Rough figures, taken from calculations and perturbed at random

compound, space group, system, method, remark, result
InGaZnO4, P2/m, "interstitial F next to interstitial H, an ordered alloy", approximate HSE06, F_i–H_i(+2) is lower with its parts further apart; the host may rearrange around F_i–H_i(+2); F_i(+1) can rearrange into a lower defect; F_i can rearrange into a lower defect, "binding energy (F_i¹⁺ + H_i¹⁺ -> (F_i-H_i)²⁺, positive if bound) -0.1 eV"
monoclinic HfO2, P21/c, N on O's site next to interstitial Li, approximate HSE06, some electrons of N_O–Li_i(-2) may be the host's own, (2-/0) charge transition level below the CBM 0.31 eV
rutile SnO2, P42/mnm, F on O's site next to F on O's site, approximate HSE06, -, "binding energy (E_F at the CBM, positive if bound) -0.29 eV"
cubic gallium monophosphide, -, Mg–Si defect pair (Mg_Ga–Si_Ga), approximate HSE06, -, "binding energy (neutral defects, positive if bound) 2.74 eV"
diamond cubic elemental silicon, -, B–H defect pair (B_Si–H_i), approximate HSE06, -, "binding energy (neutral defects, positive if bound) 1.26 eV"
cubic BAs (boron monoarsenide), F-43m, "migration of the Ti interstitial, zinc-blende, q=+1, unpaired electrons: 3", approximate r²SCAN, "If the spin changes on the way, to 1 unpaired electrons, the barrier in r2SCAN could be as low as 2.75 eV; If the spin changes on the way, to 1 unpaired electrons, the barrier in HSE06 could be as low as 2.76 eV", E_m (3D) 3.67 eV
hexagonal lanthanum(III) oxide, -, N–Si defect pair (N_O–Si_La), approximate HSE06, N_O–Si_La(+6) may not be converged; N_O–Si_La(+5) may not be converged, (5+/6+) charge transition level above the VBM 1.31 eV
HfZrO4, Pc, "Ga on Hf's site next to a vacancy of O, an ordered alloy", approximate HSE06, -, (2-/1-) charge transition level above the VBM 4.91 eV